ML estimates for materials that may not exist

With ML-r2SCAN meta-GGA, we obtain for Si5Ag2In in I4/mcm a daylight through a 10 nm film of 17 %.

Calculations on tetragonal F2LaLuO2 in P-4m2 with ML-r2SCAN meta-GGA yield an estimated gap slope with log volume of -2.8 eV.

With ML-r2SCAN+rVV10, we obtain for orthorhombic Bi2MnSr2 in Pbcm a Young's modulus of 55 GPa.

Calculations on orthorhombic Cu2Mg5 in Pbam with ML-r2SCAN meta-GGA yield a Poisson ratio of 0.26.